Estimates, from a fitted model

Columns: ML-estimated formation enthalpy [eV/atom]; ML-estimated Debye temperature [kelvin]; ML-estimated indentation hardness [HV]; ML-estimated highest zone-center phonon frequency [cm-1]
InMo3 | 0.04 410 701 270
Y2(CN2)3 (yttrium cyanamide) | -0.83 432 587 2200
BBrO | -1.68 199 290 1600
TbNi4Ge | -0.52 353 689 300
Cd3S4 | -0.60 223 170 360
CaH4(BrO)2 | -1.52 242 90 2700
NiS1.9Se0.1 | -0.42 413 698 460
Li0.71Cr1.29 | 0.17 413 220 400